NaNbO<sub>3</sub>/K<sub>x</sub>Ag<sub>1−x</sub>NbO<sub>3</sub> (x = 0.5) interface, coherently strained to (001)-oriented SrTiO<sub>3</sub> by an ML model of a dielectric-dependent hybrid+SOC (remark: this method failed a lab check) => electron barrier from the first layer into the second -0.29 eV
Tc in P6<sub>3</sub>/mmc, #194, manganese dissolved at low concentration by ML-r²SCAN => heat of solution from its element 0.02 eV
GaSI in Pnnm, (100) surface by ML-r2SCAN+rVV10 => surface energy 0.14 J/m2
ZnSb<sub>2</sub>O<sub>6</sub>(100) covered by Sn(110) by ML-r2SCAN+rVV10 with HSE06 band edges (remark: this method failed a lab check) => electron barrier -0.33 eV
W2Ir8Zn in P4/mmm, (113) surface by ML-r²SCAN => work function 5.24 eV
TeO<sub>2</sub>-TiO<sub>2</sub>-Ga<sub>2</sub>O<sub>3</sub>-PbO glass (33.3 mol% TiO<sub>2</sub>, 16.7 mol% PbO and 11.1 mol% Ga<sub>2</sub>O<sub>3</sub>, balance TeO<sub>2</sub>) by ML-r2SCAN with HSE06's shift (remark: a learned potential made the glass; this method failed a lab check) => estimated Tauc gap 3.75 eV
Sc<sub>6</sub>AlGa<sub>3</sub>C<sub>4</sub> in P6<sub>3</sub>/mmc, #194, Sc diffusion via vacancies, path: the easiest by ML-r2SCAN on a learned potential's paths => migration barrier 2.03 eV
Ba<sub>3</sub>ZnSb<sub>2</sub>O<sub>9</sub> in P-3m1, #164 by ML-HSE06 => electronic permittivity 4.14
(102) MnFe<sub>2</sub>Al<sub>3</sub> surface in Pmmm, #47 by ML-r²SCAN => work function 4.50 eV
(101) SrSb<sub>2</sub>S<sub>2</sub>F<sub>4</sub> surface in I4/mmm, #139 by ML-r²SCAN => ionization energy 5.40 eV
RbLaMnS<sub>3</sub> in P2<sub>1</sub>, #4 by ML-HSE06 => estimated band gap 3.20 eV
(001) Ca<sub>10</sub>BiP<sub>2</sub>At<sub>11</sub> surface in I4/mmm, #139 by ML-RPBE => adsorption energy of H by RPBE 0.55 eV